At the ML-r2SCAN meta-GGA level, Hf2Au on 4H-SiC(000-1) shows an interface energy of 1.41 J/m².
According to ML-r2SCAN meta-GGA, HfGe2 on GaN(0001) has an interface energy of 0.56 J/m².
At the ML-r2SCAN meta-GGA level, PdCu/CdZnTe<sub>2</sub>(110) shows an interface energy of 0.44 J/m².
At the ML-r2SCAN meta-GGA level, NiP3 on BAs(001) shows an interface energy of 0.84 J/m².
According to ML-r2SCAN meta-GGA, TaNi<sub>2</sub>/CdS(000-1) has an interface energy of 0.69 J/m².
According to ML-r2SCAN meta-GGA, TiAl<sub>3</sub>/Si(111), with In segregation has an interface energy of 1.14 J/m².
According to ML-r2SCAN meta-GGA, Yb3Si5 on GaN(0001) has an interface energy of 1.01 J/m².
At the ML-r2SCAN meta-GGA level, Sm/AlAs(110) shows an interface energy of -2.25 J/m².
At the ML-r2SCAN meta-GGA level, Ru/diamond(110) shows an interface energy of 4.33 J/m².
According to ML-r2SCAN meta-GGA, Eu/4H-SiC(0001) has an interface energy of 1.04 J/m².
At the ML-r2SCAN meta-GGA level, Mg<sub>2</sub>Y/SiGe(110) shows an interface energy of -0.65 J/m².
According to ML-r2SCAN meta-GGA, VIr/H-terminated diamond(110) has an interface energy of 1.82 J/m².